Output of a DFT surrogate for known or invented materials.

Formula & Space group & Case & Functional & Remark & Result \\
\hline
Be$_{2}$Cd$_{2}$In$_{8}$W$_{7}$Se$_{19}$S$_{7}$ & No. 2 & indium on the tungsten site, in the growth regime where the defect forms most readily & ML-r2SCAN+rVV10 with HSE06 band edges & further charges may be stable & E$_{form}$ (E$_{F}$ at midgap) 2.42 eV \\
Sr2SmB3Ir3N3 & R3 & - & ML-DFT (r2SCAN) & - & room-temperature resistivity 33.9 uOhm cm \\
LaYTe$_{3}$ & No. 63 & magnesium-on-yttrium substitution & ML-hybrid DFT (HSE06) & further charges may be stable & (1−/0) CTL above the VBM 0.02 eV \\
SrPd$_{2}$(110) (Fd-3m)/LuNbO$_{4}$(110) (C2/c) interface & - & - & ML-r2SCAN+rVV10 with HSE06 band edges & this method failed a lab check & n-SBH 1.06 eV \\